# ML estimates

With ML-r2SCAN with spin–orbit coupling, we obtain for Ca2SrBr2F4 (No. 139) a r2SCAN gap with SOC of 5.68 eV. With ML-r2SCAN with spin–orbit coupling, we obtain for C13H18ClNO2Se (P-1) a r2SCAN gap with SOC of 3.27 eV. Calculations on C10H15Cl2N3S (No. 2) with ML-r2SCAN with spin–orbit coupling yield a r2SCAN gap with SOC of 3.19 eV. With ML-r2SCAN with spin–orbit coupling, we obtain for PdSr8Si2O14 (No. 5) a r2SCAN gap with SOC of 2.02 eV. With ML-r2SCAN with spin–orbit coupling, we obtain for Ga2Bi2Ag2Se3Br8 (No. 190) a r2SCAN gap with SOC of 1.25 eV. Calculations on Cu3PtS3F (R3m) with ML-r2SCAN with spin–orbit coupling yield a r2SCAN gap with SOC of 0.26 eV. With ML-r2SCAN with spin–orbit coupling, we obtain for C18H26Lu2Cl2O20 (No. 2) a r2SCAN gap with SOC of 3.46 eV. Calculations on germanium disulphide (No. 122) with ML-r2SCAN with spin–orbit coupling yield a r2SCAN gap with SOC of 2.94 eV. Calculations on Cr4Cs2O13 (No. 14) with ML-r2SCAN with spin–orbit coupling yield a r2SCAN gap with SOC of 2.48 eV. With ML-r2SCAN with spin–orbit coupling, we obtain for SbPoCl (No. 156) a r2SCAN gap with SOC of 0.19 eV. With ML-r2SCAN with spin–orbit coupling, we obtain for USr2K3Se6 (No. 12) a r2SCAN gap with SOC of 1.24 eV. With ML-r2SCAN with spin–orbit coupling, we obtain for BaAl2Si2O8 (P4222) a r2SCAN gap with SOC of 5.58 eV. With ML-r2SCAN with spin–orbit coupling, we obtain for AgBi2SbS5 (No. 36) a r2SCAN gap with SOC of 0.49 eV. With ML-r2SCAN with spin–orbit coupling, we obtain for GaRb2KCs2S4 (No. 72) a r2SCAN gap with SOC of 2.94 eV. Calculations on SrAsSe3 (No. 14) with ML-r2SCAN with spin–orbit coupling yield a r2SCAN gap with SOC of 1.83 eV. Calculations on C2H3ON5 (No. 11) with ML-r2SCAN with spin–orbit coupling yield a r2SCAN gap with SOC of 3.74 eV. Calculations on ordered Sr0.75Ca0.25S (No. 65) with ML-r2SCAN with spin–orbit coupling yield a r2SCAN gap with SOC of 2.82 eV. With ML-r2SCAN with spin–orbit coupling, we obtain for ZnCaO2 (No. 4) a r2SCAN gap with SOC of 2.73 eV. Calculations on C12H15IN2O2 (No. 11) with ML-r2SCAN with spin–orbit coupling yield a r2SCAN gap with SOC of 2.84 eV. With ML-r2SCAN with spin–orbit coupling, we obtain for Cs2U3O8(TeO3)2 (P-1) a r2SCAN gap with SOC of 1.95 eV. Calculations on NbInMg2O6 (No. 146) with ML-r2SCAN with spin–orbit coupling yield a r2SCAN gap with SOC of 3.99 eV. Calculations on Ra3P2O8 (No. 11) with ML-r2SCAN with spin–orbit coupling yield a r2SCAN gap with SOC of 5.43 eV. Calculations on P8H26O4Pt2 (No. 8) with ML-r2SCAN with spin–orbit coupling yield a r2SCAN gap with SOC of 2.76 eV. With ML-r2SCAN with spin–orbit coupling, we obtain for NaCs2As (No. 194) a r2SCAN gap with SOC of 0.57 eV.